Calculated results with some random noise added

{"compound": "quartz (SiO2)", "space_group": "P3_221", "system": "Ge(Si)–N(O)", "method": "approximate HSE06", "binding energy (positive if they attract) (between neutral defects) [eV]": 0.46}
{"compound": "monoclinic HfO2", "space_group": "P21/c", "system": "F on O's site next to Sr on Hf's site", "method": "approximate HSE06", "remark": "the host may rearrange around F_O–Sr_Hf(+2); a lower state of F_O–Sr_Hf(+2) may be missing; the host may rearrange around F_O–Sr_Hf(+1)", "transition level above valence band (+2/+1) [eV]": 0.44}
{"compound": "4H-SiC", "space_group": "P63mc", "system": "B on Si's site next to Ge on Si's site", "method": "approximate HSE06", "binding energy (positive if they attract) (Fermi level at the valence band's top) [eV]": 0.45}
{"compound": "cubic Y2O3", "space_group": "Ia-3", "system": "Si(Y)–H(i)", "method": "approximate HSE06", "transition level above valence band (+2/0) [eV]": 3.45}
{"compound": "rutile SnO2", "space_group": "P42/mnm", "system": "In on Sn's site next to N on O's site", "method": "approximate HSE06", "transition level above valence band (+3/-1) [eV]": 1.06}
{"compound": "zinc-blende InP", "system": "Se(P)–Sn(In)", "method": "approximate HSE06", "binding energy (positive if they attract) (Se_P(+1) + Sn_In(+1) + e⁻ → Se_P–Sn_In(+1)) [eV]": -0.23}
{"compound": "2H-AlN", "system": "B(Al)–O(N)", "method": "approximate HSE06", "transition level above valence band (+1/0) [eV]": 4.6}
{"compound": "rhombohedral LaAlO3", "space_group": "R-3c", "system": "Ca(La)–V(O)", "method": "approximate HSE06", "binding energy (positive if they attract) (Ca_La(-1) + v_O(+2) → Ca_La–v_O(+1)) [eV]": 0.09}
{"compound": "hexagonal GaN", "system": "Ge(Ga)–N(i)", "method": "approximate HSE06", "transition level above valence band (+2/+1) [eV]": 1.46}
{"compound": "HfZrO4", "space_group": "Pc", "system": "La on Hf's site next to Sr on Hf's site, an ordered alloy", "method": "approximate HSE06", "remark": "the host may rearrange around La_Hf–Sr_Hf(+1)", "transition level above valence band (+1/0) [eV]": 0.76}
{"compound": "monoclinic ZrO2", "space_group": "P2_1/c", "system": "Cl(O)–Nb(Zr)", "method": "approximate HSE06", "transition level above valence band (+1/0) [eV]": 3.88}
{"compound": "zinc-blende GaAs", "space_group": "F-43m", "system": "In(Ga)–V(Ga)", "method": "approximate HSE06", "remark": "In_Ga–v_Ga can rearrange into a lower defect; v_Ga can rearrange into a lower defect", "binding energy (positive if they attract) (In_Ga(0) + v_Ga(0) → In_Ga–v_Ga(0)) [eV]": 0.07}